{"compound": "ordered Mg₀.₅Zn₀.₁₂₅Hg₀.₃₇₅Te₀.₅S₀.₅", "space_group": "P2₁", "method": "ML-hybrid DFT (HSE06)", "refraction index": 2.49}
{"compound": "SrTe₂S₄", "space_group": "P2₁/m", "method": "ML-DFT (r2SCAN)", "infrared intensity IIR of the strongest IR-active phonon [km/mol]": 626}
{"compound": "CdBeSe₂", "space_group": "Pna2₁", "method": "ML-hybrid DFT (HSE06)", "refraction index": 2.43}
{"compound": "Ca₈Br₇ClF₈", "space_group": "P2₁", "method": "ML-hybrid DFT (HSE06)", "predicted lowest direct bandgap [eV]": 6.40}
{"compound": "Ca2IrSi2", "space_group": "P4/mbm", "method": "ML-DFT (r2SCAN)", "density of states at the Fermi level [per eV per atom]": 0.307}
{"compound": "Sc₆MnNb₆CrSe₆O₄", "space_group": "C2/m", "method": "ML-DFT (r2SCAN)", "minimum Drude plasma frequency over polarization directions [eV]": 0.84}
{"compound": "Sr₃In₂O₆", "space_group": "I4/mmm", "system": "at 300 K", "method": "ML-DFT (r2SCAN)", "median group velocity vg of the heat carriers [km s⁻¹]": 2.64}
{"compound": "CsBa₄As₃O", "space_group": "I4/mcm", "method": "ML-r2SCAN+rVV10", "ΔE to next CB [eV]": 0.00}
{"compound": "Sc₂ZrN₂", "space_group": "P3̄m1", "method": "ML-r2SCAN+rVV10", "imaginary part of the dielectric constant due to interband transitions at 1.5 eV": 18.1}
{"compound": "Er(OH)₂Cl", "space_group": "P2₁/m", "method": "ML-hybrid DFT (HSE06)", "birefringence": 0.059}
{"compound": "AgZn₈Al₂₁Te₄₀", "space_group": "P4̄", "method": "ML-hybrid DFT (HSE06)", "volume per atom [Å³/atom]": 31.1}
{"compound": "Cu₄SnP₁₀", "space_group": "R3m", "system": "neutral missing copper atom", "method": "ML-DFT (r2SCAN)", "change in net spin moment caused by a single vacancy [Bohr magnetons]": 0.002}